Surrogate-model predictions

crystal, functional, remark, W_sep [J/m^2]
HfH₂(112)/K₂PdCl₄(001), ML-r2SCAN+rVV10, this method failed a lab check: work of separation, 1.49
Fm-3m NiSi2(111) on I4/m Hf5Te4(110), ML-r2SCAN+rVV10, -, 1.36
ZrTe(101̄0)/Ag₂F(101̄0), ML-r2SCAN+rVV10, -, 0.74
V₃Si(110)/LaPd₃(110), ML-r2SCAN+rVV10, -, 4.26
hexagonal Co(0001)/Ca₃GeO(110), ML-r2SCAN+rVV10, this method failed a lab check: work of separation, 2.01
Co₂MnAl(100)/Cu(111), ML-r2SCAN+rVV10, -, 3.4
TiC(100)/AuSn(101̄0), ML-r2SCAN+rVV10, -, 1.27
P63/mmc Cd(0001) on I4/mcm CuAl2(101), ML-r2SCAN+rVV10, -, 1.35
Ge(100)/NaI(100), ML-r2SCAN+rVV10, -, 0.34
LaN(100)/NaCl(110), ML-r2SCAN+rVV10, -, 0.39
TaSb₂(101̄)/Ta₂C(0001), ML-r2SCAN+rVV10, -, 2.61
Pd₂Si(101̄0)/Li₂Te(110), ML-r2SCAN+rVV10, this method failed a lab check: work of separation, 1.13
Tl(101̄0)/Ta₃N₅(001), ML-r2SCAN+rVV10, this method failed a lab check: work of separation, 0.93
BaSb₂O₆(101̄2)/ZnGa₂Se₄(001), ML-r2SCAN+rVV10, -, 1.33
P63/mmc Cr2AlC(10-10) on I4/mmm HfH2(101), ML-r2SCAN+rVV10, -, 1.78
P-3m1 TiSe2(0001) on I4/mcm Ta2Ni(110), ML-r2SCAN+rVV10, -, 2.5